Output of a DFT surrogate for known or invented materials.

When a (113)-oriented surface of Ta-Ru-Be compound TaRu4Be [P4/nmm] is calculated with ML-RPBE, the RPBE adsorption energy of H is -0.7 eV.

When the (110) surface of Rh2Si [I4/mcm] is calculated with ML-RPBE, the RPBE adsorption energy of N is 0.3 eV.

When a (210)-oriented surface of Co-Rh-Al compound CoRhAl2 [P21/c] is calculated with ML-RPBE, the RPBE adsorption energy of C is 2.4 eV.

We ran ML-RPBE on a (100)-oriented surface of Pr-Ni-Ga compound PrNi2Ga3 [Cmcm] and found that its RPBE adsorption energy of N is -0.7 eV.

We ran ML-DFT (r2SCAN) on a (20-21)-oriented surface of Hf-Nb-Mn compound Hf6Nb2Mn11 [P-6m2] and found that its E_ads(H) from r2SCAN is -1.1 eV.

When the (0001) surface of Sn3Te2 [P-3m1] is calculated with ML-DFT (r2SCAN), the H2O adsorption energy using the regularized-restored SCAN (r²SCAN) functional is -0.1 eV.

We ran ML-RPBE on the (010) surface of InRh3O6 [Cmmm] and found that its RPBE adsorption energy of H is -0.8 eV.

When the (121) surface of Cu3La2 [P4/m] is calculated with ML-DFT (r2SCAN), the E_ads(F) from r2SCAN is -2.9 eV.

We ran ML-RPBE on the Tb3GeTe2(010) surface [Fddd] and found that its RPBE adsorption energy of H is 0.1 eV.

When a (100)-oriented surface of Pt-V compound PtV [P213] is calculated with ML-RPBE, the RPBE adsorption energy of CO is -1.5 eV.

When a (001)-oriented surface of V-Al-Cu-Cd compound V8Al24CuCd7 [P4mm] is calculated with ML-DFT (r2SCAN), the H2O adsorption energy using the regularized-restored SCAN (r²SCAN) functional is -0.4 eV.

We ran ML-RPBE on a (20-21)-oriented surface of iron gallium telluride Fe4GaTe [P-62m] and found that its RPBE adsorption energy of CO is -1.3 eV.

We ran ML-DFT (r2SCAN) on a (001)-oriented surface of La-Ni-Rh compound La8Ni2Rh [C2/m] and found that its E_ads(H) from r2SCAN is -0.9 eV.

When the (110) surface of Rh3Sn2 [Cmcm] is calculated with ML-DFT (r2SCAN), the OH adsorption energy using the regularized-restored SCAN (r²SCAN) functional is 0.0 eV.

When a (102)-oriented surface of Co-Pt-Rh compound CoPtRh2 [P4/mmm] is calculated with ML-RPBE, the RPBE adsorption energy of O is 0.5 eV.

When the (10-11) surface of Gd2MnAl3 [R-3m] is calculated with ML-RPBE, the RPBE adsorption energy of H is -0.5 eV.